ML estimates for known or invented materials

* TaIr3/Ga2AsP (110) Schottky contact: ML-r2SCAN interface energy per unit area 1.1 J/m2
* ZrC/Si (100) Schottky contact, with segregated F: ML-r2SCAN interface energy per unit area 0.1 J/m2
* MgB2/In2AsP (110) Schottky contact: ML-r2SCAN interface energy per unit area 0.8 J/m2
* Lu3Si5/β-Ga2O3 (010) Schottky contact: ML-r2SCAN interface energy per unit area -2.0 J/m2
* NiSb/SiGe (100) Schottky contact: ML-r2SCAN interface energy per unit area 0.7 J/m2
* V3B2 on In2AsP(001): ML-r2SCAN interface energy per unit area 1.0 J/m2
* ZrB12 on Ge(110): ML-r2SCAN interface energy per unit area 1.4 J/m2
* Ru2B3/ZnSe (001) Schottky contact: ML-r2SCAN interface energy per unit area 1.5 J/m2
* ScIr/Si (110) Schottky contact, with segregated P: ML-r2SCAN interface energy per unit area 0.3 J/m2
* ScRu/InGaP2 (110) Schottky contact: ML-r2SCAN interface energy per unit area -0.9 J/m2
* Pt2Ge/CdS (0001) Schottky contact: ML-r2SCAN interface energy per unit area 0.8 J/m2
* YCu2 on H-terminated diamond(111): ML-r2SCAN interface energy per unit area 0.1 J/m2
* ZrRu on 3C-SiC(110): ML-r2SCAN interface energy per unit area 1.8 J/m2
* HfOs/ZnS (001) Schottky contact: ML-r2SCAN interface energy per unit area 0.7 J/m2
* MoB on BeTe(001): ML-r2SCAN interface energy per unit area 2.1 J/m2
* Ca5Ge3/Ge (110) Schottky contact: ML-r2SCAN interface energy per unit area 0.3 J/m2